These calculated values have been blurred a little, so none is exact.

Here the valence-band edge of Cu3VS4 above that of Si2N2O for P-43m Cu3VS4(110) on Cmc21 Si2N2O(110) is given by approximate r2SCAN+rVV10 with HSE06 band edges as 0.59 eV.
The valence-band edge of NdSe2 above that of BeTe for a NdSe2 (100)/BeTe (110) heterostructure (remark: 4f levels left out), according to approximate r2SCAN+rVV10 with HSE06 band edges, is about -0.5 eV.
[approximate r2SCAN+rVV10 with HSE06 band edges] The valence-band edge of FeSi above that of Ca4P2O for a FeSi (100)/Ca4P2O (001) heterostructure is 0.1 eV.
With approximate r2SCAN+rVV10 with HSE06 band edges, the valence-band edge of SrO2 above that of BaNiF6 for I4/mmm SrO2(001) on R-3m BaNiF6(10-10) is about 2.6 eV.
The approximate r2SCAN+rVV10 with HSE06 band edges value of the valence-band edge of SrAs above that of Te for P-62m SrAs(10-10) on P3121 Te(10-10) is -0.76 eV.
At the approximate r2SCAN+rVV10 with HSE06 band edges level, the valence-band edge of CaF2 above that of Si3Ge for a CaF2 (110)/Si3Ge (112) [diamond structure (110)] heterostructure is -7.22 eV.
In approximate r2SCAN+rVV10 with HSE06 band edges, the valence-band edge of TiPtGe above that of ZrS3 associated with a TiPtGe (110)/ZrS3 (001) heterostructure is 1.61 eV.
Method: approximate r2SCAN+rVV10 with HSE06 band edges; property: valence-band edge of HfSe2 above that of MoS2; structure: a HfSe2 (0001)/rhombohedral MoS2 (0001) heterostructure; value: -0.20 eV.
With exchange and correlation described by approximate r2SCAN+rVV10 with HSE06 band edges, the valence-band edge of V2O5 above that of AgGaTe2 for a V2O5 (001)/AgGaTe2 (101) heterostructure is about -2.6 eV.
Going by approximate r2SCAN+rVV10 with HSE06 band edges, the valence-band edge of CdTe above that of RuGe for a CdTe (110)/RuGe (110) heterostructure should be about -1.3 eV.
